Estimated by a model fitted to DFT

estimated r2SCAN+rVV10 gives LaOS(110) (Cmce) covered by SiO₂(101) (P4₃2₁2) a work of separation W_sep of 1.92 J/m². estimated r2SCAN+rVV10 gives BaMg₂As₂(0001) (P-3m1) covered by PtSn(10-11) (P6₃/mmc) (remark: this method failed a lab check: work of separation) a work of separation W_sep of 1.81 J/m². estimated r2SCAN+rVV10 gives CrN(100) (Fm-3m) covered by LaBi(100) (Fm-3m) (remark: this method failed a lab check: work of separation) a work of separation W_sep of 1 J/m². estimated r2SCAN+rVV10 predicts that Ta₅B₆(111) (Cmmm) covered by NiS(11-20) (R3m) has a work of separation W_sep of 2.95 J/m². estimated r2SCAN+rVV10 gives P63/mmc V2GaC(0001) on Fm-3m Pd(111) a work of separation W_sep of 5.59 J/m². estimated r2SCAN+rVV10 predicts that BaSnO₃(110) (Pm-3m) covered by In(110) (I4/mmm) (remark: this method failed a lab check: work of separation) has a work of separation W_sep of 1.1 J/m². estimated r2SCAN+rVV10 gives P-6m2 TaN(10-10) on I4/mcm Ta2Si(211) a work of separation W_sep of 3.05 J/m². estimated r2SCAN+rVV10 predicts that CaSb₂O₆(11-20) (P-31m) covered by W₂C(010) (Pbcn) (remark: this method failed a lab check: work of separation) has a work of separation W_sep of 4.35 J/m². estimated r2SCAN+rVV10 predicts that YGe₃(010) (Cmcm) covered by LaPt₂(100) (Fd-3m) has a work of separation W_sep of 2.95 J/m². estimated r2SCAN+rVV10 gives NbPd₃(112) (I4/mmm) covered by SrHg(110) (Pm-3m) a work of separation W_sep of 2.47 J/m². estimated r2SCAN+rVV10 predicts that Fm-3m CaS(100) on R3m GeTe(11-20) has a work of separation W_sep of 0.36 J/m². estimated r2SCAN+rVV10 predicts that Pnma TlAgTe(001) on Fm-3m GeTe(111) has a work of separation W_sep of 0.57 J/m². estimated r2SCAN+rVV10 gives GeAsSe(001) (Pnna) covered by Ba₄Sb₂O(001) (I4/mmm) a work of separation W_sep of 0.51 J/m². estimated r2SCAN+rVV10 predicts that Ba₂TiO₄(001) (P2₁/c) covered by YGe₃(010) (Cmcm) (remark: this method failed a lab check: work of separation) has a work of separation W_sep of 0.92 J/m². estimated r2SCAN+rVV10 gives Im-3m W(111) on C2/m NiPS3(001) (remark: this method failed a lab check: work of separation) a work of separation W_sep of 2.58 J/m². estimated r2SCAN+rVV10 gives LaSF(001) (P4/nmm) covered by FePt(001) (P4/mmm) (remark: this method failed a lab check: work of separation) a work of separation W_sep of 2.03 J/m². estimated r2SCAN+rVV10 gives Pt₂Si(100) (I4/mmm) covered by Th(110) (Fm-3m) a work of separation W_sep of 3.89 J/m². estimated r2SCAN+rVV10 predicts that P42/mnm MoO2(001) on R-3m SrZrN2(10-14) (remark: this method failed a lab check: work of separation) has a work of separation W_sep of 1.8 J/m². estimated r2SCAN+rVV10 predicts that W₂C(010) (Pbcn) covered by Ti₃AlC₂(0001) (P6₃/mmc) has a work of separation W_sep of 4.97 J/m². estimated r2SCAN+rVV10 predicts that WS₂(0001) (P6₃/mmc) covered by CoGa(110) (Pm-3m) (remark: this method failed a lab check: work of separation) has a work of separation W_sep of 0.56 J/m². estimated r2SCAN+rVV10 gives TiAl(101) (P4/mmm) covered by Ni₂Si(101) (Pnma) a work of separation W_sep of 3.91 J/m². estimated r2SCAN+rVV10 predicts that TiCoSb(110) (F-43m) covered by Li(110) (Im-3m) (remark: this method failed a lab check: work of separation) has a work of separation W_sep of 1.88 J/m². estimated r2SCAN+rVV10 predicts that LiH(100) (Fm-3m) covered by Zr₅Al₃C(10-10) (P6₃/mcm) (remark: this method failed a lab check: work of separation) has a work of separation W_sep of 0.95 J/m². estimated r2SCAN+rVV10 gives NaI(100) (Fm-3m) covered by K₂Se₃(110) (Cmc2₁) a work of separation W_sep of 0.18 J/m².